ML estimates for materials that may not exist (not first-principles results):

At the ML-HSE06 level, V2Tc2W3S3O27 [#167] shows an estimated band gap of 1.68 eV. According to ML-r2SCAN+rVV10, Ba2PdC6H3 [#165] has an estimated band gap of 0.00 eV. At the ML-r2SCAN+rVV10 level, Ni5Al6 [#51] shows a bulk modulus of 161 GPa. At the ML-HSE06 + SOC level, GaAs0.5625P0.125Sb0.3125/In0.75Ga0.25As0.625P0.375 on GaAs(001) (remark: this method failed a lab check) shows an electron barrier from the first layer into the second of -0.48 eV. According to ML-r2SCAN, Si (100) with a Co2Si overlayer has an interface energy of 0.85 J/m². According to ML-r2SCAN, Y3AsSe3 [#214] has an electronic permittivity of 7.94. According to ML-r2SCAN, the (110) surface of Ti2Ta4C5 [C2/m] has a surface energy of 2.64 J/m². At the ML-r2SCAN+rVV10 level, amorphous Ti23H77 at 1.587 g/cm³ (remark: a learned potential made the glass) shows a formation energy of -0.46 eV/atom. According to an ML model of a dielectric-dependent hybrid + SOC, KNbO3/PbSnO3 on Sr0.5Pb0.5TiO3(001) (remark: this method failed a lab check) has an electron barrier from the first layer into the second of 0.77 eV. At the ML-r2SCAN with HSE06 band edges level, a Gd_Na center in Cs2NaScF6 [#225] (in the growth regime where the defect forms most readily) (remark: further charges may be stable) shows a formation energy with Fermi level in mid gap of -2.44 eV. At the ML-r2SCAN level, Cu2HgGeTe4 [#82] shows an electronic permittivity by r2SCAN of 18.3. According to ML-r2SCAN+rVV10, Li2BeSnS4 [I-4] has an estimated band gap of 2.89 eV. According to ML-HSE06 + SOC, GaAs/Al0.4375Ga0.5625As on Si0.75Ge0.25(001) (remark: this method failed a lab check) has a hole barrier from the first layer into the second of 0.26 eV. At the ML-r2SCAN level, BeMgSn2P4 [#121] shows a static dielectric constant of 11.6. According to ML-r2SCAN with HSE06 band edges, a Ga_In center in In2Ti2O7 [#12] (in the growth regime where the defect forms most readily) (remark: further charges may be stable) has a formation energy with Fermi level in mid gap of 0.54 eV. According to ML-r2SCAN+rVV10 with HSE06 band edges, a film of cubic CaO (100) on rhombohedral KHoS2 (0001), lattice match 2 (remark: 4f levels left out) has a valence offset (film less substrate) of -2.35 eV. According to ML-r2SCAN, ScNiPdZn [#216] has a plasma frequency of 6.11 eV. According to ML-r2SCAN+rVV10, VS7 [#1] has an estimated band gap of 1.17 eV. According to ML-HSE06 + SOC, a GaAs0.5625P0.4375/In0.4375Al0.5625As0.1875P0.8125 heterostructure, (110) orientation, at the in-plane lattice constant of Ge (remark: this method failed a lab check) has a hole barrier from the first layer into the second of 0.49 eV. According to ML-r2SCAN+rVV10, K2CuVTe4 [#70] (at T = 300 K) has an isotopically pure lattice thermal conductivity of 0.59 W/(m K). At the ML model of a dielectric-dependent hybrid + SOC level, a NaSbO3/NaTa0.5Sb0.5O3 heterostructure, (001) orientation, at the in-plane lattice constant of PrScO3 (remark: this method failed a lab check) shows an electron barrier from the first layer into the second of 1.92 eV. According to ML-r2SCAN on a learned potential's paths, O interstitial migration in ordered Ba1.5Ca1.5Co2O6 [#6] (ion charge: -2, path: the easiest) has a migration barrier of 1.24 eV. According to ML-r2SCAN, glassy SiAlON (21.3 at.% Si, 16.7 at.% Al, 50.9 at.% O and 11.2 at.% N) (remark: a learned potential made the glass) has a formation energy of -2.60 eV/atom. According to ML-r2SCAN, the (10-17) surface of P6Ge [R-3m] has a surface energy of 0.37 J/m².